1. SnCu12Ti4Ta3 [C2/m]: ML-r2SCAN lowest principal unscreened plasma frequency 1.91 eV
2. BaHoFeO4 [I4mm]: ML-r2SCAN+U shifted to the HSE06 gap Abbe number (ν_d) 22.4
3. AlIn2Rh3 [Cmmm]: ML-r2SCAN+rVV10 universal anisotropy index A^U 0.50
4. amorphous Si66H23C11 at 2.213 g/cm³: ML-r2SCAN with HSE06's shift (remark: a learned potential made the glass; this method failed a lab check) real part of the refractive index at 633 nm 3.73
5. In2Ni4LaCa [Pmm2]: ML-r2SCAN (remark: probably metallic, and in good metals electrons carry most of the heat) minimum lattice thermal conductivity κ_min 0.677 W m⁻¹ K⁻¹
6. Mo2Ra3O9 [P1]: ML-r2SCAN R (below E_g) 0.110
7. Pt3Si2Fe2 [R-3m]: ML-r2SCAN ε″(633 nm) 21.1
8. BeGd2O4 [I222]: ML-r2SCAN cohesive energy 6.76 eV per atom
9. Pm-3m CoGa(110) contact on P41212 TeO2(100): ML-r2SCAN+rVV10 with HSE06 band edges (remark: this method failed a lab check) p-type SBH 2.11 eV
10. RhCu6Ni [P4/mmm]: ML-r2SCAN stiffness coefficient c11 222 GPa
11. Bi2TaTb2LiO9 [P21/c]: ML-HSE06 (remark: 4f levels left out) predicted E_g^SOC 3.76 eV
12. AgTiHf2C [P4/mmm]: ML-r2SCAN spectral reflectance R(λ) at 650 nm 47.3 %
13. NiNbTa [Ima2]: ML-r2SCAN stiffness coefficient c33 336 GPa
14. Ni6Y2Sr [P6/mmm]: ML-r2SCAN ε″(633 nm) 23.9
15. SnSbIn [P-62m]: ML-r2SCAN ρλ figure of merit along the worst transport axis 19.7 ×10⁻¹⁶ Ω m²
16. GaBeSiP3 [P21]: ML-r2SCAN+rVV10 shifted to the HSE06 gap refractive index extrapolated to infinite wavelength 2.96
17. CuSiO3 (copper(II) metasilicate) [P21/c]: ML-HSE06 electronic contribution to the polarizability 5.74 Å³ per formula unit
18. CoY6Se5 [C2/m]: ML-r2SCAN (remark: probably metallic, and in good metals electrons carry most of the heat) minimum lattice thermal conductivity κ_min 0.681 W m⁻¹ K⁻¹
19. Al2MgSiAs4 [Pmn21]: ML-r2SCAN F_vib(100 K) 40.2 meV/atom
20. Be4MgFr9H19 [P-31m]: ML-r2SCAN maximum phonon gap width Δω_max 408 cm⁻¹
21. Hg2O(NO3) [P21/c], neutral Hg vacancy, Hg-rich: ML-r2SCAN+rVV10 defect formation energy (no ionic relaxation) 2.93 eV
22. Ru2UNaO8 [I-4]: ML-r2SCAN shifted to the HSE06 gap direct absorption onset at α = 10 μm⁻¹ 1.92 eV
23. In2IrYLa [C2/m]: ML-r2SCAN universal anisotropy index A^U 1.38
24. I4/mcm RbN3(112)/P-4m2 Ga2AsP(100) [zincblende (110)] stack: ML-r2SCAN+rVV10 with HSE06 band edges conduction band offset E_c(RbN3) − E_c(Ga2AsP) 1.20 eV